ML-r2SCAN meta-GGA gives YPt2P2 in Pnma a predicted band gap of 0.00 eV.
ML-r2SCAN meta-GGA gives Ti5NiSbRu6W3 in P-3m1 a plasma frequency of 2.51 eV.
ML-r2SCAN meta-GGA predicts that the (100) surface of SrSi2O5 in P-1 has an ionization potential of 6.60 eV.
ML-r2SCAN meta-GGA predicts that NbK3O4 in C2/c has an electronic permittivity of 2.64.
ML-r²SCAN+rVV10 predicts that amorphous Zn41Sn29Sb18Ge12 oxide (remark: a learned potential made the glass) has a formation energy of -1.67 eV/atom.
ML-r2SCAN meta-GGA predicts that Cu4MgSr3O8 in Pmmm has a shear modulus of 63 GPa.
ML-r²SCAN+rVV10 with HSE06 band edges predicts that a F_{Te} center in CaCd7Te8 in F-43m (growth conditions giving the lowest defect formation energy) (remark: further charges may be stable) has a formation energy with Fermi level in mid gap of 1.50 eV.
ML-r²SCAN and PBEsol+U predicts that GaTlTeO6 in P-31c has an electronic permittivity of 5.43.
ML-HSE06 hybrid DFT gives the (100) surface of P2O5 in P21/c (from the bulk band edges) an ionization potential of 10.93 eV.
ML-r2SCAN meta-GGA predicts that melt-quenched amorphous 88B2O3-12La2O3 (mol%) (remark: a learned potential made the glass) has a static dielectric constant of 6.09.
ML-r2SCAN meta-GGA predicts that the (100) surface of Cd12Mg3CaS16 in I-43m has a surface energy of 0.69 J/m2.
ML-r²SCAN+rVV10 predicts that amorphous Y60Ta22Hf12Sr6 oxide (remark: a learned potential made the glass) has a density of 6.48 g/cm³.
ML-r²SCAN+rVV10 predicts that Ca(111) on InTaO4(010) (wolframite structure) (remark: this method failed a lab check) has a work of separation of 2.45 J/m².
ML-r2SCAN meta-GGA gives the (530) surface of Ni5La in Cmcm a surface energy of 1.81 J/m2.
ML-r²SCAN+U gives V2NiZnO7 in P3m1 (300 K) an isotopically pure lattice thermal conductivity of 3.8 W/(m K).
ML-r2SCAN meta-GGA gives AlIr2Ta2Sb in I-42d (300 K) an isotopically pure lattice thermal conductivity of 22.5 W/(m K).
ML-r²SCAN with HSE06 band edges gives a TiC/Si(111) Schottky junction, with interfacial Bi (remark: this method failed a lab check) an electron barrier of 0.22 eV.
ML-r²SCAN+rVV10 predicts that Sn(100) on a cubic C(100) substrate (remark: this method failed a lab check) has a work of separation of 2.80 J/m².
ML-r²SCAN+rVV10 predicts that the Sb(0001)–SnO monolayer interface has a unrelaxed work of separation of 0.24 J/m².
ML-r2SCAN meta-GGA gives Ho2SrTe4 in Pnma (300 K) an isotopically pure lattice thermal conductivity of 1.29 W/(m K).
ML-r²SCAN+rVV10 predicts that tetragonal BaTiO3(110) on an Ir2P(100) substrate (remark: this method failed a lab check) has a work of separation of 2.08 J/m².
ML-r²SCAN+rVV10 gives the ZnTiO3(0001)/RuAl(110) interface (remark: this method failed a lab check) a work of separation of 1.30 J/m².
ML-r²SCAN+rVV10 with HSE06 band edges predicts that Sb2Se3(100) covered by B2O3(10-11), fit 2 has a valence offset (film less substrate) of -4.11 eV.
ML-r2SCAN meta-GGA gives ordered TiGe0.5Si1.5 in C2221 a predicted band gap of 0.00 eV.